# Properties predicted by machine learning for known or invented materials (not first-principles results)

Compound & Method & Electron barrier [eV] \\
\hline
Mg$_{2}$SiO$_{4}$(100) (olivine structure) with a Na(110) overlayer & ML-r²SCAN+rVV10 with HSE06 band edges & 1.93 \\
Al3Sc(111) on Sr-ended SrZrO3(101) (orthorhombic perovskite structure) & ML-r²SCAN+rVV10 with HSE06 band edges & 1.03 \\
Pb(111) on LiTaO3(10−10) (lithium niobate structure) & ML-r²SCAN+rVV10 with HSE06 band edges & 1.11 \\
GeO$_{2}$(110) (rutile structure) with a W(110) overlayer & ML-r²SCAN+rVV10 with HSE06 band edges & 0.77 \\